Dy3O4F in R-3m | ML-HSE06 hybrid DFT (remark: 4f levels left out) | predicted band gap E_g 5.98 eV
orthorhombic SiSF₂ in Pnna | ML-HSE06 hybrid DFT | predicted band gap E_g 5.54 eV
CsAuI4O12 in I4132 | ML-HSEsol | predicted band gap E_g 3.68 eV
rhombohedral Ge₂TeSe₆ in R3 | ML-HSE06 hybrid DFT | predicted band gap E_g 1.33 eV
LaDyO3 in R-3c | ML-G0W0 with spin-orbit coupling (remark: 4f levels left out) | predicted band gap E_g 6.59 eV
monoclinic Gd₁₆RaBa₇Te₂₈Se₄ in Pc | ML-HSE06 hybrid DFT | predicted band gap E_g 1.44 eV
hexagonal WNiCu₂S₆ in P6₃/mmc | ML-HSE06 hybrid DFT | predicted band gap E_g 0.04 eV
monoclinic Zn₈Ge₈SnAs₁₅ in C2 | ML-HSEsol | predicted band gap E_g 0.00 eV
Pd3Pt3In in R-3m | ML-HSE06 hybrid DFT | predicted band gap E_g 0.00 eV
Y4Sc4O11 in Pm | ML-HSE06 hybrid DFT | predicted band gap E_g 1.24 eV
cubic Sn₂₆AgTe₂₇ in Fm3̄m | ML-HSEsol | predicted band gap E_g 0.00 eV
orthorhombic K₈As₂Se in Immm | ML-HSE06 hybrid DFT | predicted band gap E_g 1.07 eV
Na4NiOF4 in P4/nmm | ML-HSE06 hybrid DFT | predicted band gap E_g 3.76 eV
rhombohedral CaNa₂GeI₆ in R3 | ML-HSE06 hybrid DFT | predicted band gap E_g 3.80 eV
orthorhombic CuTeSe in Cmmm | ML-HSE06 hybrid DFT | predicted band gap E_g 0.00 eV
Bi2CuCoO6 in C2/c | ML-HSE06 hybrid DFT | predicted band gap E_g 1.50 eV
HgCd4MnTe6 in C222 | ML-G0W0 with spin-orbit coupling | predicted band gap E_g 1.34 eV
SbBr in I-43d | ML-HSE06+D3 | predicted band gap E_g 1.63 eV
monoclinic SnAl₄BaTe₈ in C2 | ML-PBE0 | predicted band gap E_g 2.69 eV
Ca2AlSbS5 in Pnma | ML-DD-r2SCANH with spin-orbit coupling | predicted band gap E_g 3.26 eV
orthorhombic NpSr₂S₄ in Pbam | ML-HSE06 hybrid DFT | predicted band gap E_g 2.47 eV
monoclinic ZrCa₂Na₃O₆ in C2/m | ML-HSE06 hybrid DFT | predicted band gap E_g 0.00 eV
orthorhombic AuOs₂Al₃Se₃S₃ in Pnnm | ML-HSE06 hybrid DFT | predicted band gap E_g 1.58 eV
tetragonal InMg₂NaTe₄ in P4̄2m | ML-HSE06 hybrid DFT | predicted band gap E_g 2.20 eV
rhombohedral Ca₄Rb₃Br₉ in R3̄m | ML-HSE06 hybrid DFT | predicted band gap E_g 1.28 eV
SeO3 in R-3 | ML-G0W0 with spin-orbit coupling | predicted band gap E_g 4.80 eV
monoclinic C₇H₅F₂O₂Re in P2₁/m | ML-HSE06 hybrid DFT | predicted band gap E_g 4.09 eV
ZnSeO4 in Pna21 | ML-HSE06 hybrid DFT | predicted band gap E_g 4.85 eV
ScAuGe in F-43m | ML-GW (G₀W₀@HSE06) | predicted band gap E_g 0.52 eV
triclinic ZrSr₃Se₃S₂ in P1 | ML-HSE06 hybrid DFT | predicted band gap E_g 1.95 eV
cubic ordered K₁.₅Rb₁.₅As in P2₁3 | ML-HSE06 hybrid DFT | predicted band gap E_g 0.87 eV
monoclinic C₁₀H₁₄Cl₂Bi₁₀O in P2/c | ML-HSE06 hybrid DFT | predicted band gap E_g 0.97 eV